# ML estimates for materials that may not exist

Sn8Cu12GaPr6Yb in P3m1 by ML-DFT (r2SCAN) → imaginary dielectric function ε_2 (interband only) at 1 eV 25
NbAg2Ca5 in P-42m by ML-DFT (r2SCAN) → imaginary dielectric function ε_2 (interband only) at 1 eV 36
Ga2Mo4C3 in P-6m2 by ML-DFT (r2SCAN) → imaginary dielectric function ε_2 (interband only) at 1 eV 27
AgIn3Sc4MgCa in Pmma by ML-r2SCAN+rVV10 → imaginary dielectric function ε_2 (interband only) at 1 eV 34
ScCuCs in P-6m2 by ML-r2SCAN+rVV10 → imaginary dielectric function ε_2 (interband only) at 1 eV 20
Zn3CuB4IrRu3 in Amm2 by ML-DFT (r2SCAN) → imaginary dielectric function ε_2 (interband only) at 1 eV 22
Bi4Ni3Sc6 in P-4m2 by ML-r2SCAN+rVV10 → imaginary dielectric function ε_2 (interband only) at 1 eV 20
Ir2Ni2Cu13Ca3 in P6_3/mmc by ML-DFT (r2SCAN) → imaginary dielectric function ε_2 (interband only) at 1 eV 44